# Approximate values from a learned model for known or invented materials

Within ML-r²SCAN+U, Fe2PtO5 (C2/c) (remark: without LO-TO splitting) is found to have a highest zone-center phonon of 709 cm-1. Nb3Ni14Pd7 (P-6m2) was studied in ML-r2SCAN meta-GGA (remark: without LO-TO splitting), where its highest zone-center phonon equals 296 cm-1. Within ML-r²SCAN+U, LiGaRh4O8 (F-43m) (remark: without LO-TO splitting) is found to have a highest zone-center phonon of 644 cm-1. Sr3Co(CMo)3 (P63/m) was studied in ML-r2SCAN meta-GGA (remark: without LO-TO splitting), where its highest zone-center phonon equals 835 cm-1. Within ML-r2SCAN meta-GGA, Sr3O2(SO4) (P-1) (remark: without LO-TO splitting) is found to have a highest zone-center phonon of 1075 cm-1. LiNi(SeO4)F (P-1) was studied in ML-r²SCAN+U (remark: without LO-TO splitting), where its highest zone-center phonon equals 899 cm-1. Within ML-r2SCAN meta-GGA, La2Zn15IrPd (Pc) (remark: without LO-TO splitting) is found to have a highest zone-center phonon of 241 cm-1. Within ML-r2SCAN meta-GGA, Nd3In13O24 (C2) (remark: without LO-TO splitting) is found to have a highest zone-center phonon of 643 cm-1. Within ML-r2SCAN meta-GGA, PtSe2 (Pa-3) (remark: without LO-TO splitting) is found to have a highest zone-center phonon of 209 cm-1. Within ML-B3LYP, Sc6Ge3W3Au2O24 (R3) (remark: without LO-TO splitting) is found to have a highest zone-center phonon of 906 cm-1. C7H6N2O8 (C2) was studied in ML-r²SCAN+rVV10 (remark: without LO-TO splitting), where its highest zone-center phonon equals 3483 cm-1. Within ML-r2SCAN meta-GGA, BaLaScTiO6 (Pc) (remark: without LO-TO splitting) is found to have a highest zone-center phonon of 755 cm-1.